Estimated by a model fitted to DFT

4H-SiC, interstitial F atom immediately neighbouring Ti occupying one C site | ML-estimated HSE06 (remark: shallow levels aren't counted) | ε(0/-1) − E_V: 1.58 eV
monoclinic HfO2 (P21/c), vacant Hf site and interstitial Cu side by side | ML-predicted HSE06 (remark: shallow levels aren't counted) | ε(-1/-2) above the valence band maximum: 1.9 eV
quartz-type GeO2, single H interstitial immediately neighbouring the N_i defect | estimated HSE06 (remark: shallow levels aren't counted) | thermodynamic charge transition level (+2/+1) from the valence band: 1.44 eV
α-Al2O3, 1NN complex of Lu occupying one Al site with a single K atom replacing Al | ML-HSE06 (remark: shallow levels aren't counted) | thermodynamic +3/+2 level above the valence band: 0.07 eV
ZrO2 (P21/c), interstitial Ta diffusion, monoclinic, charge +1 | ML-predicted r2SCAN | migration barrier: 2.72 eV
low quartz (SiO2), C_Si-Na_Si complex | ML-estimated HSE06 (remark: shallow levels aren't counted) | E(+2/+1) − E_VBM: 0.46 eV
wurtzite GaN (P63mc), O_N-Li_i complex | estimated HSE06 | binding energy (positive if they attract) (between neutral defects): -0.33 eV
elemental silicon (Si), complex formed by substitutional vanadium and substitutional Bi | ML-estimated HSE (remark: shallow levels aren't counted) | (+/0) defect level above the top of the valence band: 0.41 eV
rock-salt MgO, Cu at an interstitial site adjacent to Cu occupying one Mg site | ML-predicted HSE06 | binding energy of the pair in charge state -2: 0.54 eV
bulk hexagonal BN, nearest-neighbor pair of a Zr atom occupying a B site and a Mg atom occupying a B site | ML-predicted HSE06 (remark: shallow levels aren't counted) | thermodynamic charge transition level (-1/-2) from the valence band: 5.11 eV